Learned estimates of DFT results for possibly hypothetical materials.

- C14H18N2Sn (P-1): ML-r2SCAN+rVV10 shifted to the HSE06 gap refractive index n (λ = 589 nm) 1.92
- FrNa3Tl2Cu6Br4Cl8 (P21/m): ML-r2SCAN+rVV10 shifted to the HSE06 gap refractive index n (λ = 589 nm) 1.98